{"compound": "FeTiWO6", "space_group": "P2_12_12_1", "system": "calculated at 300 K", "method": "ML-r²SCAN+U", "isotopically pure lattice thermal conductivity [W/(m K)]": 4.3}
{"compound": "Al2Cd(BO3)2F2", "space_group": "I41/amd", "system": "at 300 K", "method": "ML-DFT-r2SCAN", "isotopically pure lattice thermal conductivity [W/(m K)]": 6.2}
{"compound": "YOF", "space_group": "P4/nmm", "system": "calculated at 300 K", "method": "ML-r²SCAN+rVV10", "isotopically pure lattice thermal conductivity [W/(m K)]": 6.2}
{"compound": "AcZnPO", "space_group": "R-3m", "system": "calculated at 300 K", "method": "ML-DFT-r2SCAN", "isotopically pure lattice thermal conductivity [W/(m K)]": 8.5}
{"compound": "Dy3MgGaS7", "space_group": "P6_3", "system": "calculated at 300 K", "method": "ML-DFT-r2SCAN", "isotopically pure lattice thermal conductivity [W/(m K)]": 1.78}
{"compound": "C13H14N2O6S", "space_group": "P-1", "method": "ML-DFT-r2SCAN", "mean lattice thermal conductivity with one isotope of each element at 300 K by the Boltzmann equation in r2SCAN [W/(m K)]": 1.40}
{"compound": "Ba4Ga2IO9", "space_group": "Cc", "system": "calculated at 300 K", "method": "ML-DFT-r2SCAN", "isotopically pure lattice thermal conductivity [W/(m K)]": 0.90}
{"compound": "Ni3Sn5Ir2S5", "space_group": "P1", "system": "at 300 K", "method": "ML-DFT-r2SCAN", "isotopically pure lattice thermal conductivity [W/(m K)]": 5.9}
{"compound": "C4H4B2N20", "space_group": "P-1", "system": "calculated at 300 K", "method": "ML-DFT-r2SCAN", "isotopically pure lattice thermal conductivity [W/(m K)]": 3.5}
{"compound": "Mg5Ta4O15", "space_group": "P3", "method": "ML-DFT-r2SCAN", "mean lattice thermal conductivity with one isotope of each element at 300 K by the Boltzmann equation in r2SCAN [W/(m K)]": 4.9}
{"compound": "SiAs2O5", "space_group": "Cmc2_1", "system": "temperature: 300", "method": "ML-DFT-r2SCAN", "mean lattice thermal conductivity with one isotope of each element at 300 K by the Boltzmann equation in r2SCAN [W/(m K)]": 2.38}
{"compound": "ZnPdF4", "space_group": "I4/mcm", "system": "at 300 K", "method": "ML-DFT-r2SCAN", "isotopically pure lattice thermal conductivity [W/(m K)]": 4.3}
{"compound": "Sc24Ir7AuS42O6", "space_group": "P-1", "system": "temperature: 300", "method": "ML-r²SCAN+rVV10", "mean lattice thermal conductivity with one isotope of each element at 300 K by the Boltzmann equation in r2SCAN [W/(m K)]": 1.84}
{"compound": "CaPtO3", "space_group": "R3c", "system": "calculated at 300 K", "method": "ML-DFT-r2SCAN", "isotopically pure lattice thermal conductivity [W/(m K)]": 16.5}
{"compound": "CaHfCl6", "space_group": "P-31c", "system": "calculated at 300 K", "method": "ML-r²SCAN+U+rVV10", "isotopically pure lattice thermal conductivity [W/(m K)]": 0.95}
{"compound": "TlSbSe2", "space_group": "P-1", "system": "at 300 K", "method": "ML-r²SCAN+rVV10", "isotopically pure lattice thermal conductivity [W/(m K)]": 0.57}
{"compound": "RbGaSi7Te12", "space_group": "P-1", "system": "temperature: 300", "method": "ML-DFT-r2SCAN", "mean lattice thermal conductivity with one isotope of each element at 300 K by the Boltzmann equation in r2SCAN [W/(m K)]": 0.261}
{"compound": "Be(OH)F", "space_group": "Pnma", "method": "ML-r²SCAN+rVV10", "mean lattice thermal conductivity with one isotope of each element at 300 K by the Boltzmann equation in r2SCAN [W/(m K)]": 7.6}
{"compound": "Pr4NS3F3", "space_group": "P6_3mc", "system": "calculated at 300 K", "method": "ML-DFT-r2SCAN", "isotopically pure lattice thermal conductivity [W/(m K)]": 1.37}
{"compound": "Mg2FeO3H", "space_group": "P4/nmm", "system": "calculated at 300 K", "method": "ML-r²SCAN+U", "isotopically pure lattice thermal conductivity [W/(m K)]": 15.5}
{"compound": "SrB4S7", "space_group": "Pmn21", "system": "at 300 K", "method": "ML-DFT-r2SCAN", "isotopically pure lattice thermal conductivity [W/(m K)]": 4.4}
{"compound": "Dy7RhBr12", "space_group": "R-3", "method": "ML-DFT-r2SCAN", "mean lattice thermal conductivity with one isotope of each element at 300 K by the Boltzmann equation in r2SCAN [W/(m K)]": 0.57}
{"compound": "La2PdO4", "space_group": "P4/ncc", "system": "calculated at 300 K", "method": "ML-DFT-r2SCAN", "isotopically pure lattice thermal conductivity [W/(m K)]": 7.3}
{"compound": "Ag9GaS6", "space_group": "P1", "method": "ML-r²SCAN+rVV10", "mean lattice thermal conductivity with one isotope of each element at 300 K by the Boltzmann equation in r2SCAN [W/(m K)]": 0.289}